Estimated by a model fitted to DFT

We ran ML-r2SCAN+rVV10 on I4/mcm Mo5Si3(110) on Pm-3m ScPd3(110) and found that its ideal work of separation (W_sep) is 3.83 J/m^2.
When Im-3m Na (110) on top of Cmcm Zr3AlN (021) is calculated with ML-r2SCAN+rVV10, the ideal work of separation (W_sep) is 1.25 J/m^2.
When P-62m CaAgAs (10-10) on top of P4_2/nmc ZrO2 (100) is calculated with ML-r2SCAN+rVV10, the ideal work of separation (W_sep) is 1.26 J/m^2.
When P6/mmm SrPd5 (0001) on top of P6_3mc BeO (0001)A is calculated with ML-r2SCAN+rVV10 (remark: this method failed a lab check: work of separation), the ideal work of separation (W_sep) is 1.52 J/m^2.
We ran ML-r2SCAN+rVV10 on Fm-3m LaSe (100) on top of Fd-3m Fe3O4 (100) and found that its ideal work of separation (W_sep) is 2.01 J/m^2.
We ran ML-r2SCAN+rVV10 on Os (0001) on Mo-terminated rhombohedral MoB2-type MoB2 (0001) (remark: this method has passed no lab check, and failed one on pairs that react) and found that its separation work is 5.66 J/m^2.
When P6/mmm LaCu2 (10-11) on top of Fddd TiSi2 (001) is calculated with ML-r2SCAN+rVV10, the ideal work of separation (W_sep) is 2.57 J/m^2.
We ran ML-r2SCAN+rVV10 on I-4 Cu2ZnSnS4 (100) on top of Pm-3m PbTiO3 (100) and found that its ideal work of separation (W_sep) is 0.41 J/m^2.
We ran ML-r2SCAN+rVV10 on Ni (001) on rock salt-type BaO (110) (remark: this method failed a lab check: a work of adhesion's change between two substrates) and found that its separation work is 1.44 J/m^2.
When P-6m2 TaN (11-20) on top of Fm-3m KH (110) is calculated with ML-r2SCAN+rVV10 (remark: this method failed a lab check: work of separation), the ideal work of separation (W_sep) is 1.36 J/m^2.
We ran ML-r2SCAN+rVV10 on Fm-3m CoSi2(110) on Cmcm TaB(010) and found that its ideal work of separation (W_sep) is 4.67 J/m^2.
We ran ML-r2SCAN+rVV10 on Fm-3m Pd (110) on top of F-43m GaP (110) (remark: this method failed a lab check: work of separation) and found that its ideal work of separation (W_sep) is 2.69 J/m^2.